Compound, Space group, System, Functional, Remark, Result
kesterite Ag2GeSe4Zn, -, -, ML-DFT (r2SCAN), -, elastic modulus c44 19.8 GPa
BBa2BrO3, R32, -, ML-r2SCAN+U, -, highest Γ-point LO phonon wavenumber 1242 cm-1
BaSr2CrO5, I4/mcm, -, ML-r2SCAN+U shifted to the HSE06 gap, -, birefringence in the long-wavelength limit 0.043
Nd6O18S2Se(110) surface, Pm-3m, from the bulk band edges, ML-DFT (r2SCAN), 4f levels left out, CBM depth below vacuum 2.38 eV
InLuO6Zn3, Cmc21, -, ML-DFT (r2SCAN), -, c-axis electron effective mass 0.284 m_e
ZnPtCrO3, P-1, -, ML-r2SCAN+U, -, elastic modulus c66 62.2 GPa
V4Co8GaSi3, R-3m, -, ML-DFT (r2SCAN), -, fractional change in magnetic moment per fractional change in volume 0.96
Mn(ClO3)2, P21, -, ML-DFT (r2SCAN), -, Ranganathan–Ostoja-Starzewski anisotropy index 1.36